Output of a DFT surrogate for materials that may not exist (not simulated directly)

According to ML-DFT (r2SCAN), BeSi(AsO₄)₂ (P3₁) has an estimated VBM–CBM gap of 4.76 eV.
According to an ML model of a dielectric-dependent hybrid + spin-orbit coupling, a PbZr₀.₅Ti₀.₅O₃/SrSnO₃ heterostructure, strained to PbSnO₃ (001) (remark: this method failed a lab check) has a barrier height for holes going from PbZr₀.₅Ti₀.₅O₃ to SrSnO₃ of 1.51 eV.
At the ML-r2SCAN+rVV10 with HSE06 band edges level, the ScPt(110)/AlInAs₂(100) [zincblende (110)] interface, coincidence cell 2 (remark: this method failed a lab check) shows an n-type Schottky barrier height of 0.46 eV.
According to ML-DFT (r2SCAN), FrK₂PtO₂ (Pnnm) has a CBM effective mass of 13.0 m_e.
At the ML-DFT (r2SCAN) level, Mg₂NiWN₄ (P4̄m2) shows an enthalpy of formation of -0.66 eV per atom.
At the ML-DFT (r2SCAN) level, CdAl₄As₄Te (Imm2) shows a G of 35.1 GPa.
At the ML-DFT (r2SCAN) level, amorphous SiO2/HfO2 with an oxide layer of 75% Ac and 25% Ge (remark: a learned potential made the glass; this method failed a lab check; the HfO2 is largely crystalline) shows a Vth change of -0.531 V.
According to ML-HSE06 + spin-orbit coupling, a GaAs/Ge₀.₉₃₇₅Sn₀.₀₆₂₅ heterostructure, strained to Ge (110) (remark: this method failed a lab check) has a barrier height for electrons going from GaAs to Ge₀.₉₃₇₅Sn₀.₀₆₂₅ of -0.10 eV.
At the ML-r2SCAN+rVV10 level, Cd₂AlTaO₆ (Fm3̄m) shows an enthalpy of formation of -2.50 eV per atom.
At the ML-r2SCAN+rVV10 level, CaSn₂S₃ (P2₁/m) shows an isotopically pure average lattice thermal conductivity at 300 K (r2SCAN, BTE) of 1.45 W m-1 K-1.
According to ML-DFT (r2SCAN), As₉Se₇₈S₁₃ glass (at.%) (remark: a learned potential made the glass) has an ε_s of 8.1.
According to ML-DFT (r2SCAN), BaPt(SO4)2 (P-3) has a CBM effective mass of 14.5 m_e.